According to ML-r2SCAN+rVV10, the ScHS (110) surface in P213, cubic has a surface energy of 0.99 J/m2.
According to ML-PBE0, SrDy2Si3O10 in P21/m, monoclinic has a static permittivity of 8.9.
At the ML-r²SCAN level, a neutral tin-site vacancy in S3Sn4 in Cmcm, orthorhombic (Sn-rich) shows a defect formation energy of 0.52 eV.
According to ML-r²SCAN, ordered K2Ca3MgMo0.5W0.5O8 in P-1, triclinic has a bulk modulus of 94 GPa.
According to ML-r2SCAN+rVV10, Ge14H13N3O4S in P-1 has a hole mass of 2.56 m_e.
At the ML-r²SCAN level, Na2Y(CO3)F3 in Pbca, orthorhombic shows a mean electron mass of 0.88 m_e.
At the ML-r²SCAN level, the LaMgTi3 (110) surface in I4mm, tetragonal shows a work function of 3.47 eV.
At the ML-r²SCAN level, the ordered ZnSe0.5Te0.5 (10-13) surface in P3m1, trigonal shows a surface energy of 0.37 J/m2.
At the ML-RPBE level, the HoMg2ScSi2 (100) surface in P21/c, monoclinic shows an adsorption energy of C by RPBE of 2.44 eV.
At the ML-r2SCAN with HSE06 band edges level, PdCoO2/4H-SiC(0001) (remark: this method failed a lab check) shows an electron barrier of 1.70 eV.
According to ML-r2SCAN+rVV10 with HSE06 band edges, C2/c ZnSiO3(010) on an I4/mcm AgAuF4(110) substrate has a valence offset (film less substrate) of -0.49 eV.
At the ML-r²SCAN level, a dilute Hf solute in Ag in Fm-3m shows a heat of solution from its element of 0.55 eV.
At the ML-r2SCAN+U level, CuSi2O5 in Pbam, orthorhombic shows a bulk modulus of 90 GPa.
At the ML-r2SCAN+rVV10 with HSE06 band edges level, S vacancy in SiS2 in R-3m (remark: further charges may be stable) shows a transition level above valence band (+1/0) of 1.29 eV.
At the ML-r²SCAN level, La2Ir3PdAs4 in P-4m2, tetragonal shows a shear modulus of 47.9 GPa.
At the ML-r2SCAN+rVV10 level, Y-Si-H glass (18 at.% Si and 7 at.% H, balance Y, 1.849 g/cc) (remark: a learned potential made the glass) shows a Young's modulus of 49.8 GPa.
At the ML-r²SCAN level, the V12MoAl3 (001) surface in Pmmm, orthorhombic shows a work function of 4.15 eV.
At the ML-r2SCAN+rVV10 level, the BaMoS4 (001) surface in Pnma, orthorhombic shows a surface energy of 0.29 J/m2.
At the ML-r2SCAN+rVV10 level, Lu2In3P5 in P3m1, trigonal shows a plasma frequency of 1.33 eV.
At the ML-HSE06 + SOC level, GaAs0.625Sb0.375/AlAs0.3125Sb0.6875 on AlP0.4375Sb0.5625(001) (remark: this method failed a lab check) shows an electron barrier from the first layer into the second of 0.39 eV.
At the ML-r²SCAN level, Ca3CdGePtS7 in P-62c, hexagonal shows a bulk modulus of 56 GPa.
According to ML-r²SCAN, amorphous Mg80P20 oxide (remark: a learned potential made the glass) has a static dielectric constant of 8.7.
At the ML-GGA-PBEsol level, ZrSiO in P4/nmm, tetragonal shows a shear modulus of 112 GPa.
At the ML-r²SCAN level, HgAu2GeSeS3 in Cm, monoclinic (at 300 K) shows an isotopically pure lattice thermal conductivity of 0.66 W/(m K).
According to ML-HSE06, Ac2CdZn in Fm-3m has a predicted band gap of 0.00 eV.
According to ML-r²SCAN, amorphous S54Al35Y11 oxynitride with 24% N (remark: a learned potential made the glass) has a predicted gap with tail states of 3.39 eV.
At the ML-r2SCAN+rVV10 with HSE06 band edges level, P-1 CaGe2O5(10-1) on a Fd-3m Ge(111) substrate shows a valence offset (film less substrate) of -3.45 eV.
According to ML-r2SCAN+rVV10, strontium silicon oxide glass (Sr0.72Si0.28O1.28) (remark: a learned potential made the glass) has a formation energy of -3.20 eV/atom.
At the ML-r2SCAN+rVV10 with HSE06 band edges level, F-43m CuI(110) on a F-43m NdPdBi(110) substrate (remark: 4f levels left out) shows a valence offset (film less substrate) of -1.39 eV.
According to ML-r²SCAN, KSmS2 in R-3m has a mean lattice thermal conductivity with one isotope of each element at 300 K by the Boltzmann equation in r2SCAN of 4.4 W/(m K).
According to ML-r2SCAN on a learned potential's paths, Y migration by the vacancy mechanism in YSb3O9 in P21/m (charge: 3, path: the easiest) has a migration barrier of 3.97 eV.
According to an ML model of a dielectric-dependent hybrid + SOC, the BaSnO3–Ba0.5Pb0.5SnO3 heterointerface (substrate: NdScO3(001)) (remark: this method failed a lab check) has a hole barrier from the first layer into the second of -0.62 eV.